Machine-learning estimates, not calculations

Task: estimate the ML-HSE06 result for Al on Hf's site next to Sr on Hf's site in HfO2 (Pca21).
Answer: binding energy (positive if they attract) (Fermi level at the host's own trapped hole's level) 0.6 eV

Task: estimate the surrogate HSE06 result for the Hf_Ga–Hf_Ga pair in α-GaN.
Answer: binding energy (positive if they attract) (Fermi level at mid-gap) -0.37 eV